Machine-learning estimates, not calculations

Compound & Functional & Remark & Work of separation per unit area [J m-2] \\
\hline
orthorhombic CaH₂(001) with a hcp Os(101̄0) overlayer & ML-estimated r²SCAN+rVV10 & this method failed a lab check: work of separation & 1.9 \\